EuBi₂O₄Br (space group #123), at 300 K; ML-r2SCAN; κ_lat without phonon-isotope scattering: 7.4 W m-1 K-1
CaZnO₂ (space group #62), (100)-oriented surface; ML-r2SCAN; O adsorption energy (r2SCAN): 2.29 eV
Ra₃Si₆O₉N₄ (space group #143), at 300 K; ML-r2SCAN; κ_lat without phonon-isotope scattering: 3.09 W m-1 K-1
C₆H₆IP (space group #145); ML-r²SCAN+rVV10; predicted E_g: 3.31 eV
Ba₂HfS₄(001) with an AgIn₅Se₈(001) overlayer; ML-r²SCAN+rVV10 with HSE06 band edges; valence-band offset (AgIn₅Se₈ minus Ba₂HfS₄): -0.30 eV
CaHf₅N₆ (space group #12); ML-PBEsol; predicted E_g: 0.00 eV
Fe₈Pd₂Cu (space group #12), (110)-oriented surface; ML-r2SCAN; work function: 4.18 eV
WPt3 (space group C2/m), Pt migration by the vacancy mechanism, path: the easiest; ML-r²SCAN on a learned potential's paths; activation energy for migration: 1.71 eV
LaPd₂Cd₃ (space group #191), (112̄1)-oriented surface; ML-PBEsol; work function: 3.76 eV
BaSnO₃(110) with a rhombohedral Al₂O₃(011̄2) overlayer; ML-r²SCAN+rVV10 with HSE06 band edges; valence-band offset (Al₂O₃ minus BaSnO₃): -0.14 eV
SrSn₂As₂ (space group #105), (101)-oriented surface; ML-r²SCAN+rVV10; surface energy γ: 0.64 J m-2
PaZr₅ (space group #191); ML-r2SCAN; formation energy: 0.03 eV per atom
R-3m NaScO2(0001) on Imm2 Cu2GeTe3(010); ML-r²SCAN+rVV10 (remark: this method failed a lab check); work of separation (WoS): 0.40 J m-2
Fr₅Cs₅Se₂S₂F₂ (space group #143); ML-r²SCAN+rVV10; modulus of elasticity in shear: 6.2 GPa
YAuPtGe₂ (space group #129); ML-HSE06; predicted E_g: 0.00 eV
ScFeRu₄Ga₂ (space group #123), interchange of one Ru atom and one Fe atom, charge: 0; ML-r2SCAN; defect formation energy E_form of a closely spaced antisite pair: -0.05 eV
Sc2PdSn (space group P21/m), (100) surface; ML-r2SCAN; work function: 3.39 eV
non-crystalline Ge₂₈As₃₃Se₃₉; ML-r²SCAN with HSE06's shift (remark: a learned potential made the glass; this method failed a lab check); predicted E_Tauc: 1.08 eV
Ag₃AsS₃(112̄0) with a Sb₂Te(0001) overlayer; ML-r²SCAN+rVV10 with HSE06 band edges (remark: this method failed a lab check); electron Schottky barrier: 1.29 eV
1L SnS₂/VN(100); ML-r²SCAN+rVV10 with HSE06 band edges (remark: this method failed a lab check); electron Schottky barrier: 0.14 eV
non-crystalline Ga₈Ge₁₂Te₈₀; ML-r²SCAN+rVV10 (remark: a learned potential made the glass); energy of formation: 0.01 eV per atom
amorphous Ge34As10Si10S46; an ML model of a learned potential; density (d): 3.20 g/cm3
Ca₄AcSbTe₄ (space group #87), neutral tellurium vacancy, Te-rich; ML-r²SCAN+rVV10; defect formation energy: 4.56 eV
Ag₂HgGeS₄ (space group #33), (210)-oriented surface, from the bulk band edges; ML-r2SCAN; VBM depth below vacuum: 5.97 eV
sodium niobate (space group #225); ML-r²SCAN+rVV10; electron band mass: 0.47 m₀
Y₂Ti₅Zn₅ (space group #47); ML-r2SCAN; plasma frequency: 2.05 eV
Ag₂GeTeSe₂ (space group #36), silver vacancy, in the growth that favours it most; ML-r²SCAN with HSE06 band edges (remark: further charges may be stable); defect formation energy with E_F halfway between the VBM and CBM: 0.27 eV
R-3m RbSmO2(0001) on 6H SiC(10-10), fit 3; ML-r²SCAN+rVV10 with HSE06 band edges (remark: 4f levels left out); valence-band offset (RbSmO₂ minus SiC): 1.06 eV
Sc₅In₂Ga₄Ni₃Bi₁₀ (space group #115), interchange of one Ni atom and one In atom, charge: 0; ML-r2SCAN; defect formation energy E_form of a closely spaced antisite pair: 1.69 eV
WMo₃₁O₄₈ (space group #146); ML-r²SCAN+U; predicted E_g: 2.24 eV
Sc₅AsS₆ (space group #5); ML-r2SCAN; formation energy: -2.08 eV per atom
Mg6Hg2TeSe7 (space group Pbcn); ML-r2SCAN; direction-averaged coefficient of linear thermal expansion (CLTE) at 300 K: 6.2 ppm/°C